Surrogate-model predictions

cubic RuAl(110) on cubic PtP₂(110); ML-predicted r2SCAN+rVV10 (remark: this method failed a lab check: work of separation); work of separation 3.56 J/m²